Estimated by a model fitted to DFT

Crystal; System; Theory; Remark; Result
monoclinic ZrO2; Li in place of one Zr atom beside Ga substituting for Zr; ML-predicted HSE06; shallow levels aren't counted; E_C − ε(-1/-2) 3.88 eV
SiGe, ordered as zinc blende (the real alloy is random); substitutional chromium on the germanium sublattice paired with a V_Si vacancy; ML-estimated HSE06; shallow levels aren't counted; distance of the 0/-1 level below the conduction band 0.67 eV
low quartz (SiO2); S on the O site complexed with interstitial vanadium; ML-HSE06; shallow levels aren't counted; charge-state transition level (+/0) under the CBM 2.42 eV
2H-AlN; Ca on Al's site next to Na on Al's site; ML-predicted HSE06; shallow levels aren't counted; transition level below conduction band (-1/-2) 3.86 eV